1. C8H8Br2F2 in P21/c: ML-r2SCAN+rVV10 electron density-of-states effective mass 4.4 m_e
2. triclinic C11H5BrCl2F5N in P-1, triclinic: ML-r2SCAN+rVV10 electron density-of-states effective mass 6.0 m_e
3. orthorhombic V2O(SbO4)2 in Pnma, orthorhombic: ML-r2SCAN+U electron density-of-states effective mass 5.9 m_e
4. Pb15SnO17 in Pmm2: ML-r2SCAN+rVV10 electron density-of-states effective mass 0.64 m_e
5. CsKTlCl3 in P21/m: ML-r2SCAN+rVV10 electron density-of-states effective mass 1.58 m_e
6. tetragonal Rh4Ti5As5 in I-4, tetragonal: ML-r2SCAN electron density-of-states effective mass 2.7 m_e
7. SrScO(BO3) in Pbam: ML-r2SCAN electron density-of-states effective mass 3.4 m_e
8. monoclinic NaPbMnCl6 in C2, monoclinic: ML-r2SCAN+U+rVV10 electron density-of-states effective mass 3.5 m_e
9. tetragonal Cs2CaH4 in I4/mmm, tetragonal: ML-r2SCAN electron density-of-states effective mass 1.60 m_e
10. monoclinic ScTiSi2O7 in C2, monoclinic: ML-r2SCAN+U electron density-of-states effective mass 8.4 m_e
11. C9H8N4O2Cr in P-1: ML-r2SCAN+rVV10 electron density-of-states effective mass 6.1 m_e
12. C8H20BiCuI5N in P-1: ML-r2SCAN+rVV10 electron density-of-states effective mass 3.4 m_e
13. monoclinic Sr3Ca2SeN4 in P21/c, monoclinic: ML-r2SCAN electron density-of-states effective mass 1.69 m_e
14. monoclinic RbPbF5 in C2/c, monoclinic: ML-r2SCAN electron density-of-states effective mass 1.05 m_e
15. triclinic CsRb4Tl5Ag2Br16 in P-1, triclinic: ML-r2SCAN+rVV10 electron density-of-states effective mass 2.03 m_e
16. hexagonal YCd3As3 in P63/mmc, hexagonal: ML-r2SCAN electron density-of-states effective mass 0.60 m_e